Calculated results with some random noise added

formula  case  theory  energy barrier for three-dimensional migration [eV]
rock-salt magnesium monoxide  Au interstitial migration, +1 charge state  approximate r2SCAN  0.17